Output of a DFT surrogate (not calculations)

an ML model of a dielectric-dependent hybrid + SOC run on β-AlIn₀.₂₅Ga₀.₇₅O₃/β-Al₁.₅In₀.₅O₃ heterojunction grown on β-Al₀.₅Ga₁.₅O₃(010) (remark: this method failed a lab check) finished: conduction band lineup (second layer measured from the first layer) = 0.17 eV
ML-r2SCAN run on CdTe (110) covered by PdGa₅ finished: interfacial energy σ = 0.42 J/m2
ML-r2SCAN run on Pa₂N₃F (space group C2/m) finished: G-modulus = 68 GPa
ML-r2SCAN run on Ga₂GeSe (space group I4̄2d), (1 0 1) surface, from the bulk band edges finished: valence band maximum below the vacuum level = 4.93 eV
ML-r2SCAN run on MgPt₉Sn₂ intermetallic (space group P4/mmm) finished: plasma frequency ω_p = 3.13 eV
ML-r2SCAN+rVV10 run on lead bismuth gold sulfide (PbBiAuS₃) (space group R3m), neutral lead monovacancy, lead chemical potential at its upper limit finished: ΔE_f = 2.61 eV
ML-HSE06 + SOC run on ZnO/In0.125Al0.5625Ga0.3125N on GaN(0001) (remark: this method failed a lab check) finished: conduction band lineup (second layer measured from the first layer) = 0.63 eV
ML-r2SCAN run on TiTa₂W intermetallic (space group F4̄3m), (1 1 0) surface finished: surface energy = 2.53 J/m2